Learned estimates of DFT results for materials that may not exist

ML-DFT (r2SCAN) run on ZrNiBi4As2Pt14 (No. 123) finished: minimum plasma frequency = 2.14 eV
ML-DFT (r2SCAN) run on HfRh2Zn3 (Cmcm) finished: minimum plasma frequency = 3.30 eV
ML-DFT (r2SCAN) run on Sr4Zn3Ge (No. 12) finished: minimum plasma frequency = 1.59 eV
ML-r2SCAN+rVV10 run on Ba3SrZn2 (No. 99) finished: minimum plasma frequency = 2.44 eV
ML-DFT (r2SCAN) run on Os2Si5Zn4 (No. 12) finished: minimum plasma frequency = 1.66 eV
ML-DFT (r2SCAN) run on Cr3Pd7 (No. 12) finished: minimum plasma frequency = 2.66 eV
ML-DFT (r2SCAN) run on Sr2Sm2Mg3Ni4Pd2Pt4 (No. 1) finished: minimum plasma frequency = 2.34 eV
ML-DFT (r2SCAN) run on CaZrPt2Ga2 (No. 164) finished: minimum plasma frequency = 4.02 eV
ML-DFT (r2SCAN) run on Ag3Au4Sn2 (No. 42) finished: minimum plasma frequency = 5.60 eV
ML-DFT (r2SCAN) run on Pr9Sc8Ga12Ni4 (Fmm2) finished: minimum plasma frequency = 1.21 eV
ML-DFT (r2SCAN) run on Ca3Ag4Ga2 (No. 12) finished: minimum plasma frequency = 2.89 eV
ML-DFT (r2SCAN) run on Ba2AuIrGa6 (No. 12) finished: minimum plasma frequency = 2.17 eV
ML-DFT (r2SCAN) run on V12CrPt3 (No. 47) finished: minimum plasma frequency = 2.28 eV
ML-r2SCAN+rVV10 run on InSi2Sn5Te2Se6 (R3m) finished: minimum plasma frequency = 1.37 eV
ML-DFT (r2SCAN) run on Ta6NbPdS (No. 129) finished: minimum plasma frequency = 2.14 eV
ML-DFT (r2SCAN) run on ScTiB4 (No. 47) finished: minimum plasma frequency = 4.31 eV
ML-DFT (r2SCAN) run on YbMn5 (No. 139) finished: minimum plasma frequency = 1.39 eV
ML-DFT (r2SCAN) run on ScTm2Cu4Si4 (No. 71) finished: minimum plasma frequency = 2.52 eV
ML-DFT (r2SCAN) run on BaRhSn2Ge (C2/m) finished: minimum plasma frequency = 2.84 eV
ML-DFT (r2SCAN) run on Zr3Ga3GeSb2 (P4/mmm) finished: minimum plasma frequency = 2.59 eV
ML-DFT (r2SCAN) run on CuNbZn3 (No. 11) finished: minimum plasma frequency = 2.77 eV
ML-DFT (r2SCAN) run on Ni2CoSb (No. 123) finished: minimum plasma frequency = 3.70 eV
ML-r2SCAN+rVV10 run on YEr6In2Se9 (No. 164) finished: minimum plasma frequency = 1.08 eV
ML-DFT (r2SCAN) run on Tb12Zn5In8Cu6Ru3 (P1) finished: minimum plasma frequency = 1.58 eV